Estimated by a model fitted to DFT

ML-r2SCAN+rVV10 run on Cs (111) with a PdCu3 (111) overlayer finished: work of interfacial separation = 0.95 J/m^2
ML-r2SCAN+rVV10 run on LiPd (10-10) with a MoN (10-10) overlayer finished: work of interfacial separation = 2.76 J/m^2
ML-r2SCAN+rVV10 run on Pm-3m LaMg(110) on Pbca ZnAs(010) (remark: this method failed a lab check: work of separation) finished: work of interfacial separation = 2 J/m^2
ML-r2SCAN+rVV10 run on Pm-3m TbHg(100) on Fm-3m Pt(100) finished: work of interfacial separation = 5.04 J/m^2
ML-r2SCAN+rVV10 run on YP (100) with a Mo2B (211) overlayer finished: work of interfacial separation = 2.57 J/m^2
ML-r2SCAN+rVV10 run on Zr3Si (100) with a HfSi2 (010) overlayer finished: work of interfacial separation = 3.4 J/m^2
ML-r2SCAN+rVV10 run on BiOF (001) with a NdSe2 (100) overlayer finished: work of interfacial separation = 0.63 J/m^2
ML-r2SCAN+rVV10 run on CuInO2 (01-12) with a Ti2N (210) overlayer (remark: this method failed a lab check: work of separation) finished: work of interfacial separation = 2.9 J/m^2
ML-r2SCAN+rVV10 run on Pm-3m ZrIr3(111) on Pnnm FeSe2(001) (remark: this method failed a lab check: work of separation) finished: work of interfacial separation = 2.86 J/m^2
ML-r2SCAN+rVV10 run on ScF3 (100) with a tetragonal HfO2 (001) overlayer finished: work of interfacial separation = 1.43 J/m^2
ML-r2SCAN+rVV10 run on Cmcm HfGe2(021) on F-43m InAs(110) (remark: this method failed a lab check: work of separation) finished: work of interfacial separation = 0.88 J/m^2
ML-r2SCAN+rVV10 run on Sr4P2O (001) with a trigonal GeO2 (10-11) overlayer finished: work of interfacial separation = 1.85 J/m^2
ML-r2SCAN+rVV10 run on C2/m Ni3Sn4(100) on P-6m2 WC(10-11) finished: work of interfacial separation = 3.53 J/m^2
ML-r2SCAN+rVV10 run on Fm-3m Ag(110) on P-3m1 Pr2O2S(0001) (remark: this method failed a lab check: work of separation) finished: work of interfacial separation = 0.79 J/m^2
ML-r2SCAN+rVV10 run on CoSi (100) with a LuIr2 (110) overlayer finished: work of interfacial separation = 4.35 J/m^2
ML-r2SCAN+rVV10 run on monoclinic HfO2 (10-1) with a Ta (100) overlayer (remark: this method failed a lab check: work of separation) finished: work of interfacial separation = 2.68 J/m^2
ML-r2SCAN+rVV10 run on SrZrN2 (10-14) with a SiO2 (100) (P41212) overlayer finished: work of interfacial separation = 2.66 J/m^2
ML-r2SCAN+rVV10 run on TbHg (100) with a LaRh (010) overlayer finished: work of interfacial separation = 2.03 J/m^2
ML-r2SCAN+rVV10 run on R-3m Sb(0001) on Fd-3m LiGa(111) finished: work of interfacial separation = 0.67 J/m^2
ML-r2SCAN+rVV10 run on MgSe (100) with a cubic C (100) overlayer finished: work of interfacial separation = 1.32 J/m^2
ML-r2SCAN+rVV10 run on TiN (100) with a MnGa (001) overlayer finished: work of interfacial separation = 2.32 J/m^2
ML-r2SCAN+rVV10 run on ZnSb (100) with a Mo (100) overlayer (remark: this method failed a lab check: work of separation) finished: work of interfacial separation = 3.04 J/m^2
ML-r2SCAN+rVV10 run on Gd2BiO2 (103) with a CoGa (110) overlayer finished: work of interfacial separation = 1.48 J/m^2
ML-r2SCAN+rVV10 run on Mo2C (101) with an YGe (111) overlayer finished: work of interfacial separation = 3.22 J/m^2